Output of a DFT surrogate for known or invented materials (not simulated directly).

| Formula | Symmetry | Theory | Enthalpy of formation [eV/atom] |
|---|---|---|---|
| AgLa2Zn | Fm-3m, #225 | ML-PBEsol | -0.25 |
| SmBiMn2Si2O10 | C2 | ML-r2SCAN | -2.61 |
| CaCdO2 | I4_1/amd, #141 | ML-r2SCAN | -2.24 |
| Al2N4SiZn | Imma, #74 | ML-r2SCAN | -1.10 |
| Cu2Mn5Ru5V12 | P4_2/mnm, #136 | ML-r2SCAN | -0.19 |
| Mn4Nb5W | P4/mmm, #123 | ML-r2SCAN | 0.04 |
| BCs24La8O48Sb15 | P3m1, #156 | ML-r2SCAN | -2.15 |
| Hf8ZrGe3P4 | Cmcm | ML-r2SCAN | -1.14 |
| CsHf2Sb4 | I4/mmm, #139 | ML-r2SCAN | -0.49 |
| Li12N6W | P2_12_12, #18 | ML-r2SCAN | -0.73 |
| Rh5Te3 | C2 | ML-r2SCAN+rVV10 | -0.25 |
| Pd5Sc3 | Cmmm, #65 | ML-r2SCAN | -0.88 |
| Ba3Cd3InMg9Sr | P-1, #2 | ML-r2SCAN | -0.17 |
| Sc30Ga3Ag4Rh | I-4m2 | ML-r2SCAN | -0.20 |
| CaLiMg3Sb3 | R3m, #160 | ML-r2SCAN+rVV10 | -0.78 |
| CuO6Ra2W | P-1, #2 | ML-r2SCAN+U | -2.44 |